Learned estimates of DFT results

ML-r2SCAN+rVV10 run on In2GeSe2 in P2_1/m finished: plasma frequency = 1.2 eV